All values below are estimates from a machine-learned model of what the named method would give, not calculations or measurements. Some random noise has been added.

Property: interfacial work of separation; system: Au (001) in contact with IrO₂ (100) across an interface containing 5.9 nitrogen atoms per square nanometre (remark: not checked against measurements); surrogate r2SCAN value: about 0.0 J m⁻².
Our surrogate r2SCAN estimate of the separation energy per unit area (after relaxation, impurity kept on the side that minimizes the energy) for the Bi (0001)/NiSi₂ (110) interface after the addition of chlorine impurities at 7.3e14 cm⁻² (remark: not checked against measurements) is 0.23 J m⁻².
In surrogate r2SCAN, the relaxed work of separation (cost per unit area of detaching the film, with the impurity on the more favourable face) associated with MgF₂ (110) covered first with a sheet density of 9.3e14 aluminum atoms per cm² and then with Ga (010) (remark: not checked against measurements) is 0.4 J m⁻².
For Sn (100) in contact with ZrSiO₄ (101) across an interface containing chlorine at a coverage of 0.60 ML (remark: not checked against measurements), the film-substrate work of separation (including relaxation, with the impurity remaining on the surface where it is more stable) expected from surrogate r2SCAN is 1.20 J m⁻².
The surrogate r2SCAN+rVV10 number for the work of separation of an interface holding 0.19 ML of sulfur between TiAl (101) and YF₃ (010) (remark: this method failed a lab check: a work of adhesion's change between two substrates) is 0.38 J m⁻².
The surrogate r2SCAN+rVV10 relaxed work of separation (cost per unit area of detaching the film, with the impurity on the more favourable face) for a layer of Bi (0001) on a substrate of W-ended WC (0001) with 1.29 ML of fluorine sandwiched between them (remark: this method has passed no lab check, and failed one on pairs that react) is about 0.8 J m⁻².
We consider the interface between Ba (110) and N-ended Ti₃AlN (001) containing fluorine at a coverage of 2.12 ML (remark: this method has passed no lab check, and failed one on pairs that react), for which the surrogate r2SCAN+rVV10 interfacial work of separation is about 0.6 J m⁻².
Our surrogate r2SCAN estimate of the interfacial work of separation (both surfaces relaxed, impurity retained by the one that binds it more strongly) for the Pt (001)/LiCl (001) junction incorporating 5.8 atoms of carbon per square nanometre (remark: not checked against measurements) is about 0.10 J m⁻².
According to surrogate r2SCAN, the work of separation for Be (0001) in contact with Nb-ended NbB₂ (0001) across an interface containing an amount of carbon equivalent to 0.46 ML (remark: not checked against measurements) equals 3.91 J m⁻².
Surrogate r2SCAN+rVV10 predicts the work of separation for Ni (001) on baddeleyite-structured HfO₂ (001) with 0.56 ML of magnesium between them (remark: this method failed a lab check: a work of adhesion's change between two substrates) to be about 1.6 J m⁻².
Method: surrogate r2SCAN; property: impurity-modified work of separation; structure: the Cr (110)/ZrN (110) interface with 1.4e15 atoms/cm² of boron (remark: not checked against measurements); value: 4.1 J m⁻².
